CaZn$_{2}$(AsO$_{4}$)$_{2}$·4H$_{2}$O (Pc) by ML-r²SCAN -> electron effective mass 0.47 m_e
Cs$_{4}$Li$_{3}$CuSe$_{2}$S$_{2}$ (P-4m2) by ML-r²SCAN -> electron effective mass 0.39 m_e
Rb$_{2}$MgZn$_{2}$Hg$_{2}$Se$_{6}$ (P6$_{3}$mc) by ML-r2SCAN+rVV10 -> electron effective mass 0.161 m_e
Si13H14BrAs5 (P-1) by ML-r2SCAN+rVV10 -> electron effective mass 1.35 m_e
VMo$_{31}$O$_{48}$ (R3) by ML-r2SCAN+U -> electron effective mass 12.6 m_e
Mg$_{2}$Zn$_{2}$S$_{3}$ (C2/m) by ML-r²SCAN -> electron effective mass 0.34 m_e
Ca$_{3}$SnSe$_{2}$S$_{2}$ (R-3m) by ML-r2SCAN+rVV10 -> electron effective mass 0.40 m_e
AcZrO2N (Pna21) by ML-r²SCAN -> electron effective mass 0.71 m_e
CaCl$_{2}$·H$_{2}$O (Pnma) by ML-r2SCAN+rVV10 -> electron effective mass 0.58 m_e
Ca$_{3}$TePbF$_{12}$ (P-31c) by ML-r²SCAN -> electron effective mass 2.76 m_e
NaInSe$_{2}$ (R-3m) by ML-r²SCAN -> electron effective mass 0.34 m_e
AgScGeSe$_{3}$ (Pnma) by ML-r²SCAN -> electron effective mass 0.67 m_e
CaPuIn$_{2}$Br$_{6}$ (R-3) by ML-r2SCAN+rVV10 -> electron effective mass 12.2 m_e
Ag$_{7}$TaS$_{6}$ (Cm) by ML-r2SCAN+rVV10 -> electron effective mass 0.29 m_e
KLiPbO2 (P-1) by ML-r2SCAN+rVV10 -> electron effective mass 0.79 m_e
Ba$_{12}$Na$_{8}$SrTe$_{2}$O$_{30}$ (P-1) by ML-r2SCAN, without spin-orbit coupling, over all directions -> electron effective mass 0.69 m_e
K$_{5}$Rb$_{2}$Li$_{5}$Br$_{12}$ (C2/m) by ML-r2SCAN+rVV10 -> electron effective mass 0.41 m_e
BaSbO$_{2}$Br (Cmcm) by ML-r2SCAN+rVV10 -> electron effective mass 0.76 m_e
BiAlTe$_{3}$ (P2$_{1}$/m) by ML-r2SCAN+rVV10 -> electron effective mass 0.36 m_e
CsAsCl$_{6}$ (F-43m) by ML-r2SCAN+rVV10 -> electron effective mass 0.57 m_e
Sr$_{2}$PCrN$_{4}$ (Pmmn) by ML-r²SCAN -> electron effective mass 1.55 m_e
F30H35N3S4 (P1) by ML-r2SCAN+rVV10 -> electron effective mass 6.6 m_e
SiPC$_{11}$O$_{20}$ (R3m) by ML-r2SCAN+rVV10 -> electron effective mass 10.0 m_e
Cd(SCN)$_{2}$ (C2/m) by ML-r²SCAN -> electron effective mass 1.22 m_e
Ba$_{4}$Hf$_{3}$O$_{10}$ (P6$_{3}$/mcm) by ML-r²SCAN -> electron effective mass 0.86 m_e
YbAl3(LaO3)4 (C2) by ML-r²SCAN -> electron effective mass 30 m_e
Li$_{4}$AlTaO$_{6}$ (C2) by ML-r2SCAN+U -> electron effective mass 1.91 m_e
Li2Pb3PuSe6 (C2/m) by ML-r²SCAN -> electron effective mass 12.2 m_e
SnB$_{21}$H$_{34}$C$_{5}$I$_{2}$N$_{3}$ (R-3m) by ML-r2SCAN+rVV10 -> electron effective mass 3.1 m_e
NeXe (P-4m2) by ML-r2SCAN+rVV10 -> electron effective mass 0.50 m_e
Hg$_{4}$Te$_{18}$Au$_{3}$I$_{6}$Cl$_{8}$ (P2$_{1}$/c) by ML-r2SCAN+rVV10 -> electron effective mass 2.72 m_e
FrRb$_{4}$Sc$_{4}$Pa$_{3}$S$_{15}$ (Pm) by ML-r2SCAN+rVV10 -> electron effective mass 5.6 m_e